# Estimates from a network trained on simulations for known or invented materials

| formula | theory | remark | unrelaxed work of separation [J/m²] |
|---|---|---|---|
| Ga3Sb/amorphous SiO2 interface | ML-DFT-r2SCAN | a learned potential made the glass | 0.12 |